Estimates, from a fitted model

Columns: ML-estimated c lattice parameter [Å]; ML-estimated highest phonon frequency [THz]
Chevrel-phase AgMo6Se8 12.05 9.7
Be0.58Zn0.42 (P63/mmc) 8.47 18
Co3S2 (R32) 7.35 11
LuMn6SiGe5 (P6/mmm) 7.86 11
HoAg2Te2 (I4/mmm) 8.91 4.7
Gd3CoAlS7 (P6_3) 5.69 14
Cd3BiB3S9 (P6_3cm) 9.93 26
CsSe (I4/mcm) 8.31 6.4
PrIrO (I4_1md) 6.53 12
In0.8Sn0.2 (I4/mmm) 6.53 3.2
KSrSb (P-62m) 6.34 4.5
Ba3KIr2O9 (P63/mmc) 16.02 22
RbAl3Se2O6F6 (P6_3mc) 11.41 27
YbEuTi4N7 (P6_3mc) 9.09 23
ZnGeF6 (R-3m) 15.20 20
B2CCo2Sc (I4/mmm) 9.56 33
NaCdP (P6_3/mmc) 7.25 7.7
SrP2F8 (I-4) 7.97 24
Tb2Cu2Sn (P4/mbm) 3.645 5.9
CrCl2.4225Br0.8075 (P6_3/mcm) 17.47 11
KCoP3S9 (P-6c2) 12.57 18
P4FeH4O6 (R-3) 10.38 70
TmB2Rh2C (I4/mmm) 10.17 36
CaSnF6 (R-3) 15.21 18